Output of a DFT surrogate for materials that may not exist (not simulated directly):

- Ni₂HfYP₂ (No. 194): ML-r2SCAN meta-GGA R at λ = 550 nm 39.1 %
- RuCaSe (No. 194): ML-r2SCAN meta-GGA crystal binding energy relative to isolated atoms 4.37 eV atom⁻¹
- CrFr₃Br₆ (No. 14): ML-r2SCAN+U+rVV10 conduction-band density-of-states effective mass 5.7 m0
- Na2MnF6 (Fm-3m): ML-HSE06 hybrid DFT sub-gap reflectivity R 0.0347
- Co₂AlY₂ (No. 71): ML-r2SCAN meta-GGA 44 component of the elastic stiffness tensor in Voigt notation 25.5 GPa
- Al₄Cu₆Y (No. 187): ML-r2SCAN meta-GGA average imaginary part of the interband relative permittivity (800–2500 nm) 42.7
- PdAgAsF₆ (No. 102), (110) surface: ML-r2SCAN meta-GGA estimated band gap at the surface 0.76 eV
- Ba₂In₁₀Ga₂Ge₂Au₅ (No. 123): ML-r2SCAN meta-GGA minimum plasma energy ħω_p 2.59 eV